Estimates, from a fitted model

For each compound: ML-estimated band gap [eV]; ML-estimated Debye temperature [K]; ML-estimated formation enthalpy [eV/atom]
Sr5Ca6Ag2AsP7 | 1.6, 317, -1.21
BaNa₀.₉₇K₀.₀₃As | 1.1, 226, -0.99
Hg₀.₃Ge₄P₂.₇ | 1.0, 305, -0.07
RbSb₀.₉As₀.₁Te₂ | 0.52, 142, -0.55
F-43m Zn₀.₁₅Cd₀.₈₅Te | 1.6, 166, -0.51
Cs₂MgGe₃Te₈ | 1.0, 133, -0.54
CuIn0.5Ga0.5S2 | 1.9, 308, -0.68
K₂O₁₂PbV₄ | 2.4, 293, -2.29
Ga₂SnPbSe₆ | 1.7, 181, -0.59
GaAs₀.₄Sb₀.₆ | 0.72, 295, -0.29
Dy2Os2O7 | 0.41, 411, -2.43
Zr₂SiAgBiSe₈ | 1.1, 198, -0.87
Ge₀.₄₇Sn₀.₅₃S | 1.4, 237, -0.46
Li₀.₅Cu₁.₅ZnSnSe₄ | 1.1, 241, -0.58
Bi2Se2.55S0.45 | 0.38, 182, -0.30
KSmCdSe3 | 2.4, 184, -1.53